formula, symmetry, case, method, result
Tl3Ir5Te10, "C2/m, #12", -, ML-r2SCAN, unscreened Drude plasma energy 1.84 eV
Ni2Mn3Zr(PO4)6, "P1, #1", -, ML-r2SCAN+U, predicted slope of the minimum direct gap vs. ln(V/V_0) -0.35 eV
β′-TiCu4, -, -, ML-r2SCAN, 550 nm reflectance 53.3 %
Pd2SrAgAu4, "P4/mmm, #123", -, ML-r2SCAN, real dielectric function ε_1(633 nm) -5.2
Al6GaCu3Ge3Te6S12, "C2/c, #15", temperature: 300 K, ML-r2SCAN+rVV10, phononic thermal diffusivity 1.98 mm²/s
Al2Mg, P63/mmc, -, ML-r2SCAN, 650 nm reflectance 88.3 %
CaBiCuS3, "Pnma, #62", -, ML-r2SCAN shifted to the HSE06 gap+SOC, maximum theoretical PV efficiency for a 0.5-micrometer-thick absorber (direct absorption only) 25.9 %
"Fm-3m YH2(111) on Pmmn Cu3Sn(100), fit 2", -, -, ML-r2SCAN+rVV10, ΔΦ (YH2 relative to Cu3Sn) -1.85 eV
Ti3GeSe3SO16, "Ima2, #46", -, ML-r2SCAN, electron effective mass along [001] 8.5 mₑ
MoZrF6, "Fm-3m, #225", -, ML-r2SCAN, below-bandgap Fresnel reflectance 0.0423
Pnma GeSe(100) deposited on Pa-3 PtP2(100), -, -, ML-r2SCAN+rVV10, minimum atom–atom distance between film and substrate 2.40 Å
La21Te21C6N11, Cm, -, ML-r2SCAN and r2SCAN+rVV10, electronic polarizability 85 Å³ per formula unit
VSb2Se6, P-31m, -, ML-r2SCAN+rVV10, largest intraband plasma frequency 1.45 eV
Zr2Mg2Pt3, "Cccm, #66", -, ML-r2SCAN, T_Debye 259 K
Li2(BF4)F, "C2/c, #15", -, ML-r2SCAN, r2SCAN gap without SOC 8.35 eV
Pb2As2O7 (lead pyroarsenate), "P-1, #2", -, ML-r2SCAN+SOC, spin-splitting coefficient α for conduction electrons 0.0000 eV Å